Estimated by a model fitted to DFT

NiAl(110)/SiC(110) (zinc blende structure) | ML-predicted r2SCAN+rVV10 (remark: this method failed its lab check) | reversible work per unit area to separate the interface into two free surfaces: 2.85 J/m²
rhombohedral InF3(10-14) with a hexagonal GaN(10-10) overlayer | ML-predicted r2SCAN+rVV10 | work per unit area to separate the interface into two free surfaces: 2.19 J/m²
Cu3Au-type HfIr3(111) with a β-DyH2(111) overlayer | ML-predicted r2SCAN+rVV10 | work per unit area to separate the interface into two free surfaces: 3.02 J/m²
cubic Mo3Si(100) with a Mn5Si3-type Ti5Si3(10-10) overlayer | ML-predicted r2SCAN+rVV10 | work per unit area to separate the interface into two free surfaces: 4.37 J/m²
zircon-type ZrSiO4(110) with a trigonal Ti2O(10-10) overlayer | ML-predicted r2SCAN+rVV10 (remark: this method failed a lab check: work of separation) | work per unit area to separate the interface into two free surfaces: 2.66 J/m²
CsCl-type TbMg(100) with a cubic ScPt3(100) overlayer | ML-predicted r2SCAN+rVV10 | work per unit area to separate the interface into two free surfaces: 4.6 J/m²
hexagonal SrPd5(0001) with a cubic ScPt(110) overlayer | ML-predicted r2SCAN+rVV10 | work per unit area to separate the interface into two free surfaces: 3.71 J/m²
orthorhombic Pd7Se4(110) with a D0a Cu3Al(021) overlayer | ML-predicted r2SCAN+rVV10 | work per unit area to separate the interface into two free surfaces: 2.51 J/m²
cubic Laves phase PrMg2(111) with a face-centered cubic Al(100) overlayer | ML-predicted r2SCAN+rVV10 | work per unit area to separate the interface into two free surfaces: 2.13 J/m²
In(101)/KCl(001) (rock salt type) | ML-predicted r2SCAN+rVV10 (remark: this method failed a lab check: a work of adhesion's change between two substrates) | reversible work per unit area to separate the interface into two free surfaces: 0.24 J/m²
P4/mmm FePt(100) on I4/mcm AgAuF4(100) | ML-predicted r2SCAN+rVV10 (remark: this method failed a lab check: work of separation) | work per unit area to separate the interface into two free surfaces: 2.99 J/m²
Cmcm NbB(111) on I4/mmm Ba2SnO4(001) | ML-predicted r2SCAN+rVV10 (remark: this method failed a lab check: work of separation) | work per unit area to separate the interface into two free surfaces: 0.99 J/m²
β-Ta2N(11-2-1) with a tetragonal Y2BiO2(101) overlayer | ML-predicted r2SCAN+rVV10 | work per unit area to separate the interface into two free surfaces: 1.82 J/m²
I41/amd Mo2N(101) on P21212 Pd7Se4(010) | ML-predicted r2SCAN+rVV10 | work per unit area to separate the interface into two free surfaces: 3.98 J/m²
tetragonal CuAl2(110) with a hexagonal LaGa2(0001) overlayer | ML-predicted r2SCAN+rVV10 | work per unit area to separate the interface into two free surfaces: 2.31 J/m²
Fm-3m Mg2Ge(111) on P-3m1 SnSe2(0001) | ML-predicted r2SCAN+rVV10 | work per unit area to separate the interface into two free surfaces: 0.72 J/m²